# Machine-learning estimates for materials that may not exist

ML-r²SCAN run on RbPd2 (space group C2/m) finished: reflectivity for light of wavelength 450 nm = 46 %
ML-r²SCAN run on Ga4Ru4Ca3 (space group I-43m) finished: reflectivity for light of wavelength 450 nm = 43 %
ML-r²SCAN run on Pt7Ca2SrB2 (space group I4_1/amd) finished: reflectivity for light of wavelength 450 nm = 53 %
ML-r²SCAN run on Au3Ir2La (space group Imm2) finished: reflectivity for light of wavelength 450 nm = 53 %
ML-r2SCAN+rVV10 run on Y4AuTe3 (space group Pm-3m) finished: reflectivity for light of wavelength 450 nm = 27 %
ML-r²SCAN run on SbAsPd6Au6Se2 (space group F-43m) finished: reflectivity for light of wavelength 450 nm = 49 %
ML-r²SCAN run on Au6Al3Sr2Ba (space group Imm2) finished: reflectivity for light of wavelength 450 nm = 52 %
ML-r²SCAN run on Si3GeC (space group I4/mcm) finished: reflectivity for light of wavelength 450 nm = 43 %